Ni-Mg-Zr-Al metallic glass (25 at.% Mg, 11 at.% Zr and 3 at.% Al, balance Ni); ML-r2SCAN meta-GGA (remark: a learned potential made the glass); formation energy: -0.18 eV/atom
amorphous Ta66Zr34 oxide; ML-r2SCAN+rVV10 (remark: a learned potential made the glass); formation energy: -3.22 eV/atom
a-C:H (13 at.% H, mass density 2.259 g cm⁻³); ML-r2SCAN+rVV10 (remark: a learned potential made the glass); formation energy: 0.47 eV/atom
a-Te-Se-In (25 at.% Se and 6 at.% In, balance Te); ML-r2SCAN+rVV10 (remark: a learned potential made the glass); formation energy: 0.03 eV/atom
Mg-Zr-Al metallic glass (23 at.% Zr and 6 at.% Al, balance Mg); ML-r2SCAN meta-GGA (remark: a learned potential made the glass); formation energy: 0.09 eV/atom
Mo-W metallic glass (41 at.% W, balance Mo); ML-r2SCAN meta-GGA (remark: a learned potential made the glass); formation energy: 0.39 eV/atom
amorphous barium aluminum oxide (Ba0.51Al0.49O1.245); ML-r2SCAN+rVV10 (remark: a learned potential made the glass); formation energy: -3.19 eV/atom
amorphous Ni88B9P3; ML-r2SCAN meta-GGA (remark: a learned potential made the glass); formation energy: 0.02 eV/atom
amorphous Ge-doped TiO2 (14 cation % Ge); ML-r2SCAN+rVV10 (remark: a learned potential made the glass); formation energy: -3.07 eV/atom
amorphous In45Sn34Mg21 oxide; ML-r2SCAN+rVV10 (remark: a learned potential made the glass); formation energy: -1.96 eV/atom
a-Ge-Se-Si (32 at.% Se and 31 at.% Si, balance Ge); ML-r2SCAN+rVV10 (remark: a learned potential made the glass); formation energy: -0.03 eV/atom
amorphous Fe57Zn43 oxynitride with 5% N; ML-r2SCAN+rVV10 (remark: a learned potential made the glass); formation energy: -1.72 eV/atom
amorphous zirconium lanthanum barium oxide (Zr0.51La0.42Ba0.07O1.72); ML-r2SCAN+rVV10 (remark: a learned potential made the glass); formation energy: -3.69 eV/atom
a-Se-Ge-Sb (26 at.% Ge and 21 at.% Sb, balance Se); ML-r2SCAN+rVV10 (remark: a learned potential made the glass); formation energy: -0.13 eV/atom
a-Se-Te-Al-In (23 at.% Te, 15 at.% Al and 8 at.% In, balance Se); ML-r2SCAN+rVV10 (remark: a learned potential made the glass); formation energy: -0.37 eV/atom
amorphous As30Se32Te38; ML-r2SCAN+rVV10 (remark: a learned potential made the glass); formation energy: 0.05 eV/atom
amorphous W51Pd33B16; ML-r2SCAN meta-GGA (remark: a learned potential made the glass); formation energy: 0.19 eV/atom
a-Sb-Se-Hf (33 at.% Se and 26 at.% Hf, balance Sb); ML-r2SCAN+rVV10 (remark: a learned potential made the glass); formation energy: -0.60 eV/atom
a-ITZO (Zn:Sn:In = 42:34:24); ML-r2SCAN+rVV10 (remark: a learned potential made the glass); formation energy: -1.69 eV/atom
amorphous Zr57Si27La16 oxide; ML-r2SCAN+rVV10 (remark: a learned potential made the glass); formation energy: -3.50 eV/atom
amorphous silicon boron aluminum oxide (Si0.63B0.26Al0.11O1.815); ML-r2SCAN+rVV10 (remark: a learned potential made the glass); formation energy: -2.87 eV/atom
a-Te-Se-Ge (20 at.% Se and 4 at.% Ge, balance Te); ML-r2SCAN+rVV10 (remark: a learned potential made the glass); formation energy: 0.09 eV/atom
amorphous silicon strontium hafnium oxide (Si0.57Sr0.23Hf0.2O1.77); ML-r2SCAN+rVV10 (remark: a learned potential made the glass); formation energy: -3.24 eV/atom
Ta-Si metallic glass (34 at.% Si, balance Ta, mass density 2.352 g cm⁻³); ML-r2SCAN+rVV10 (remark: a learned potential made the glass); formation energy: -0.14 eV/atom